Surrogate-model predictions

alpha-SnO (P4/nmm), Mg on Sn's site next to interstitial F; ML-DFT-HSE06; binding energy of the complex (neutral defects, positive if bound) 0.52 eV
WS₂ (tungsten disulfide) (P6₃/mmc), lanthanum hopping between interstitial positions, bulk 2H, q=+3; estimated DFT-r2SCAN; migration barrier 1.52 eV
wurtzite gallium nitride (P6₃mc), substitutional boron on the gallium site neighboring substitutional lanthanum on the gallium site; ML-DFT-HSE06 (remark: shallow levels aren't counted); E_CBM - E(+/0) 2.68 eV
wurtzite zinc oxide, substitutional silver on the zinc site neighboring a chlorine interstitial; ML-estimated DFT-HSE06 (remark: shallow levels aren't counted); E(+/0) - E_VBM 0.71 eV
α-quartz silica, hydrogen interstitial neighboring a lithium interstitial; ML-estimated DFT-HSE06; binding energy of the complex (neutral defects, positive if bound) 4.66 eV
Ge (germanium) (Fd-3m), chromium hopping between interstitial positions, diamond-cubic, q=+2; ML-predicted DFT-r2SCAN; migration barrier 0.58 eV
rutile (titanium dioxide), substitutional nitrogen on the oxygen site neighboring a hydrogen interstitial; estimated DFT-HSE06; binding energy of the complex (N_O⁵⁺ + Hᵢ⁺ -> (N_O-Hᵢ)⁶⁺, positive if bound) 0.15 eV
4H-SiC (P63mc), F on C's site next to Se on Si's site; ML-estimated DFT-HSE06 (remark: shallow levels aren't counted); E(3+/2+) - E_VBM 1.05 eV